Machine-learning estimates, not calculations

Within ML-estimated r²SCAN+rVV10, Im-3m Na(110) on Pm-3m KMgF3(110) (remark: this method failed a lab check: work of separation) is found to have a work of separation of 0.4 J/m².

Within ML-estimated r²SCAN+rVV10, Ba₃In₂O₆(001) on top of RbAu(110) is found to have a work of separation of 0.5 J/m².

Within ML-estimated r²SCAN+rVV10, tetragonal MoO₂(001) on top of RbBr(100) (remark: this method failed a lab check: work of separation) is found to have a work of separation of 0.8 J/m².

Within ML-estimated r²SCAN+rVV10, Ta₂Ni(211) on top of TaNi₂(110) is found to have a work of separation of 4.9 J/m².

PtCoO₂(011̄2) on top of RbN₃(101) was studied in ML-estimated r²SCAN+rVV10 (remark: this method failed a lab check: work of separation), where its work of separation equals 0.6 J/m².

Ta₂C(101̄0) on top of CaPtO₃(001) was studied in ML-estimated r²SCAN+rVV10 (remark: this method failed a lab check: work of separation), where its work of separation equals 4.4 J/m².

PtGe₂(101) on top of LiGa(110) was studied in ML-estimated r²SCAN+rVV10, where its work of separation equals 1.8 J/m².

Within ML-estimated r²SCAN+rVV10, Y₂Si₂O₇(110) on top of WS₂(0001) is found to have a work of separation of 0.3 J/m².